Machine-learning estimates, not calculations

Q: What does surrogate r2SCAN meta-GGA give for vacancy-mediated strontium diffusion on the gallium sublattice in gallium antimonide (charge state +2)?
A: The migration barrier is 1.98 eV.